Crystal & Functional & Remark & Mass density [g/cm^3] \\
\hline
a-B₀.₅₁Si₀.₃₃Sn₀.₁₆O₁.₇₅ & ML-r²SCAN+rVV10 & a learned potential made the glass & 2.73 \\
amorphous Fe77Si23 oxynitride with 26% N & ML-r²SCAN+rVV10 & a learned potential made the glass & 4.51 \\
a-Te₀.₄₈Se₀.₄₁As₀.₁₁ & ML-r²SCAN+rVV10 & a learned potential made the glass & 5.12 \\
a-Si₀.₆₄Ga₀.₂₂Sn₀.₁₄O₁.₈₉ & ML-r²SCAN+rVV10 & a learned potential made the glass & 3.23 \\
amorphous In51Sn31Si18 oxide & ML-r²SCAN+rVV10 & a learned potential made the glass & 6.00 \\
amorphous Zr76Cu24 oxide & ML-r²SCAN+rVV10 & a learned potential made the glass & 5.58 \\
a-La₀.₆₇Si₀.₃₃O₁.₆₇ & ML-r²SCAN+rVV10 & a learned potential made the glass & 5.32 \\
a-Se₀.₈₃Ge₀.₁₁Si₀.₀₆ & ML-r²SCAN+rVV10 & a learned potential made the glass & 4.03 \\
amorphous Si60Ni40 oxynitride with 38% N & ML-r²SCAN+rVV10 & a learned potential made the glass & 3.40 \\
amorphous Fe96Si4 oxide & ML-r²SCAN+rVV10 & a learned potential made the glass & 5.04 \\
Fe₀.₉₁Nb₀.₀₉ metallic glass & ML-r2SCAN meta-GGA & a learned potential made the glass & 7.81 \\
a-Ta₀.₇₇Ge₀.₁₃Al₀.₁O₂.₃₃ & ML-r²SCAN+rVV10 & a learned potential made the glass & 6.75 \\